Estimates, from a fitted model

Columns: ML-estimated volume per atom [Å³/atom]; ML-estimated highest phonon frequency [cm-1]
PH3PbC4N2O3: 12.1 3213
Li2CaP2O7: 11.8 1168
Sr<sub>2</sub>FeSi<sub>2</sub>S<sub>6</sub>O: 22 743
H5PbC4Se2N (P-1): 14.1 3346
TeAsH<sub>9</sub>C<sub>3</sub>OF<sub>4</sub>: 11.4 2973
SrTeS3: 26 369
Ba<sub>2</sub>Er<sub>6</sub>Br<sub>3</sub>N<sub>3</sub>O<sub>5</sub>: 18.6 686
Nb<sub>3</sub>H<sub>9</sub>AsS<sub>3</sub>N: 12.3 2093
Ti<sub>4</sub>Cu<sub>1.96</sub>Co<sub>0.04</sub>O: 13.4 472
PO2: 13.5 1339
CdAs3H6C5Br3O2: 17.0 2683
FeCrAgO<sub>5</sub>: 12.8 889
Se<sub>9</sub>H<sub>7</sub>BrO<sub>2</sub>: 18.0 1984
K5LiSeS3O3: 24 884
K<sub>5</sub>NaIn<sub>2</sub>F<sub>12</sub>: 16.5 523
Cs10Ge2Se9: 40 260